Estimated by a model fitted to DFT

| formula | method | remark | work of separation W$_{sep}$ [J/m2] |
|---|---|---|---|
| Pm-3m TmTl(111) on P42/mnm MgF2(101) | estimated r2SCAN+rVV10 | this method failed a lab check: work of separation | 1.11 |
| Ru(0001)/BaNiF$_{6}$(11$\bar{2}$0) interface | estimated r2SCAN+rVV10 | this method failed a lab check: work of separation | 2.13 |
| PtCoO$_{2}$(0001)/Ag$_{3}$AsS$_{4}$(010) interface | estimated r2SCAN+rVV10 | this method failed a lab check: work of separation | 2.99 |
| Cmc21 Ge2ON2(100) on P-4m2 InGaSb2(100) [zincblende (110)] | estimated r2SCAN+rVV10 | - | 1.91 |
| Cr$_{3}$Si(111)/Re(0001) interface | estimated r2SCAN+rVV10 | - | 5.33 |
| Mg(0001)/TaRu(101) interface | estimated r2SCAN+rVV10 | - | 2.63 |
| P4/mbm RbAlF4(100) on R-3m MgCN2(01-12) | estimated r2SCAN+rVV10 | - | 0.7 |
| Ia-3 Sc2O3(110) on R-3m CsICl2(01-12) | estimated r2SCAN+rVV10 | - | 0.37 |
| SiSe$_{2}$(110)/LiF(100) interface | estimated r2SCAN+rVV10 | - | 0.18 |
| LiPd(10$\bar{1}$0)/YZn(100) interface | estimated r2SCAN+rVV10 | - | 3.57 |
| KBr(100)/BaZrO$_{3}$(100) interface | estimated r2SCAN+rVV10 | - | 0.44 |
| CoGa(110)/cubic La(100) interface | estimated r2SCAN+rVV10 | - | 2.79 |
| P42/mnm CoF2(100) on Pcca BiGaO3(001) | estimated r2SCAN+rVV10 | - | 0.83 |
| Mg(0001)/Rb$_{2}$PtC$_{2}$(10$\bar{1}$0) interface | estimated r2SCAN+rVV10 | this method failed a lab check: work of separation | 0.24 |
| Pm-3m LaCd(100) on P-3m1 MgAl2C2(10-11) | estimated r2SCAN+rVV10 | this method failed a lab check: work of separation | 1.66 |
| P42/nmc Nb4O5(201) on Fm-3m HgF2(111) | estimated r2SCAN+rVV10 | this method failed a lab check: work of separation | 3.15 |
| ZnSnP$_{2}$(100)/Ga$_{2}$Se$_{3}$(010) interface | estimated r2SCAN+rVV10 | - | 0.73 |
| Zr$_{9}$S$_{2}$(001)/Ca$_{4}$Bi$_{2}$O(001) interface | estimated r2SCAN+rVV10 | this method failed a lab check: work of separation | 1.39 |
| film of Li(110) on Ru-terminated caesium chloride-type RuSi(111) | estimated r2SCAN+rVV10 | this method has passed no lab check, and failed one on pairs that react | 2.53 |
| Ca$_{2}$AsI(10$\bar{1}$1)/AlAs(110) interface | estimated r2SCAN+rVV10 | - | 0.48 |
| V$_{3}$Sn(111)/V(111) interface | estimated r2SCAN+rVV10 | - | 5.64 |
| Hf$_{5}$Ge$_{3}$(10$\bar{1}$0)/Hf(10$\bar{1}$1) interface | estimated r2SCAN+rVV10 | - | 3.7 |
| Ir$_{4}$Si$_{5}$(100)/Ru(0001) interface | estimated r2SCAN+rVV10 | - | 3.71 |
| P4/nmm ZrSiSe(001) on P21/c ZnAs2(100) | estimated r2SCAN+rVV10 | this method failed a lab check: work of separation | 0.3 |
| RuIn$_{3}$(101)/ZnSnAs$_{2}$(110) interface | estimated r2SCAN+rVV10 | - | 1.57 |
| hexagonal CdSe(11$\bar{2}$0)/ferroelectric orthorhombic ZrO$_{2}$(110) interface | estimated r2SCAN+rVV10 | - | 0.72 |
| Nb$_{3}$Au(100)/NdHg(100) interface | estimated r2SCAN+rVV10 | - | 3.17 |
| ScPt$_{3}$(100)/Ca$_{2}$AsI(10$\bar{1}$4) interface | estimated r2SCAN+rVV10 | this method failed a lab check: work of separation | 1.87 |
| WSe$_{2}$(0001)/AlInP$_{2}$(100) [zincblende (110)] interface | estimated r2SCAN+rVV10 | - | 0.29 |
| InAs(110)/B$_{6}$As(10$\bar{1}$1) interface | estimated r2SCAN+rVV10 | - | 1.97 |
| Fm-3m LiBr(100) on I4/mmm Sr2TiO4(110) | estimated r2SCAN+rVV10 | - | 0.53 |
| Pmmn Ag3Sn(001) on P63/mmc Ti3Al(0001) | estimated r2SCAN+rVV10 | - | 2.88 |